Rough figures, taken from calculations and perturbed at random.

For a system consisting of a CoO(100)/Cu₂CdGeTe₄(001) junction, the approximate r2SCAN+rVV10 with HSE06 band edges valence band lineup (CoO measured from Cu₂CdGeTe₄) is -1.0 eV.
Going by approximate r2SCAN+rVV10 with HSE06 band edges, the valence band lineup (LaCuOS measured from Bi₂In₄S₉) for P4/nmm LaCuOS(102) on P21/m Bi2In4S9(001) should be 0.64 eV.
In approximate r2SCAN+rVV10 with HSE06 band edges, the valence band lineup (GeSb₂Te₄ measured from CdP₂) associated with a GeSb₂Te₄(0001)/CdP₂(100) junction is about 0.00 eV.
The approximate r2SCAN+rVV10 with HSE06 band edges number for the valence band lineup (LaCuOS measured from Te) of a LaCuOS(101)/Te(10-10) junction is about -0.26 eV.
For reference, the approximate r2SCAN+rVV10 with HSE06 band edges valence band lineup (ZrO₂ measured from CdAs₂) for a cubic ZrO₂(111)/CdAs₂(100) junction is -3.46 eV.
